| crystal | theory | remark | electron barrier [eV] |
|---|---|---|---|
| ML BiOBr supported on PdBi2 | ML-r2SCAN+rVV10 with HSE06 band edges | this method failed a lab check | -0.44 |
| ML ZrSe2 supported on Ag (100) | ML-r2SCAN+rVV10 with HSE06 band edges | this method failed a lab check | 0.23 |
| ML MoS2 supported on RhTe2 | ML-r2SCAN+rVV10 with HSE06 band edges | this method failed a lab check | 0.81 |
| ML MoSSe (Se side down) supported on As (0001) | ML-r2SCAN+rVV10 with HSE06 band edges | this method failed a lab check | 0.66 |